Learned estimates of DFT results for known or invented materials (not first-principles results):

We ran ML-r2SCAN meta-GGA on La5Y5Si2Se8 [I-43m] and found that its DOS at the Fermi level is 0.445 per eV per atom.